# Output of a DFT surrogate for known or invented materials (not calculations)

monoclinic Y2CoBC in Cm; ML-r2SCAN meta-GGA; density ρ 5.17 g cm⁻³
monoclinic CsZr2Cl9 in P2/c; ML-r²SCAN+rVV10 shifted to the HSE06 gap; ideal PCE at 0.5 μm absorber thickness (direct transitions only) 0.0 %
tetragonal TaRuRhGa in I-4m2; ML-r2SCAN meta-GGA; absorptive part of the interband relative permittivity at 2 eV 18.5
Sc12AgGa3 in P4/mmm; ML-r2SCAN meta-GGA; absorptive part of the interband relative permittivity at 1.5 eV 25.8
rhombohedral ScZn3 in R-3m; ML-r2SCAN meta-GGA; resistivity × MFP along the best axis 13.4 ×10⁻¹⁶ Ω m²
monoclinic Na2ZrGe2O7 in C2/c; ML-r2SCAN meta-GGA; density of states effective mass of holes 5.3 m_e
LaScFe10 in Pmmm; ML-r2SCAN meta-GGA; DOS at the Fermi level 0.680 per eV per atom
monoclinic Hf3Sc3Ni3Bi3Rh4 in P2_1/m; ML-r2SCAN meta-GGA; log-log slope of magnetic moment versus volume 3.53
orthorhombic Sr3Sc3Zn in Cmcm; ML-r2SCAN meta-GGA; transverse sound velocity 2.11 km/s
orthorhombic Mg(OH)I in Pnma; ML-r2SCAN meta-GGA; m_h* (∥ c) 4.8 m_e
orthorhombic Pd4GeIn in Cmmm; ML-r2SCAN meta-GGA; elastic stiffness constant C44 45.7 GPa
Co9In4 in P-43m; ML-r2SCAN meta-GGA; elastic stiffness constant C11 195 GPa